# Values estimated by a neural network for real and hypothetical materials

amorphous HfSiO4/Mg3Ru interface | ML-r2SCAN meta-GGA (remark: a learned potential made the glass) | work of adhesion W_ad for rigid separation 1.4 J/m2
amorphous ZrO2/Zr3Ga interface | ML-r2SCAN meta-GGA (remark: a learned potential made the glass) | work of adhesion W_ad for rigid separation 3.8 J/m2
amorphous ZrO2/Mg3La interface, interfacial oxygen 2 nm⁻² | ML-r2SCAN meta-GGA (remark: a learned potential made the glass) | work of adhesion W_ad for rigid separation 3.3 J/m2
amorphous HfO2/largely disordered BaRu interface, interfacial oxygen 4.5 nm⁻² | ML-r2SCAN meta-GGA (remark: a learned potential made the glass) | work of adhesion W_ad for rigid separation 2.7 J/m2
crystalline NbAlC2 on amorphous SiO2 | ML-r2SCAN meta-GGA (remark: a learned potential made the glass) | work of adhesion W_ad for rigid separation 1.6 J/m2
crystalline Hf3AlN4 on amorphous Al2O3 | ML-r2SCAN meta-GGA (remark: a learned potential made the glass) | work of adhesion W_ad for rigid separation 1.6 J/m2
amorphous ZrO2/Zn3Mn interface | ML-r2SCAN meta-GGA (remark: a learned potential made the glass) | work of adhesion W_ad for rigid separation 0.9 J/m2
amorphous ZrO2/Ti3Y interface, interfacial oxygen 4.5 nm⁻² | ML-r2SCAN meta-GGA (remark: a learned potential made the glass) | work of adhesion W_ad for rigid separation 4.2 J/m2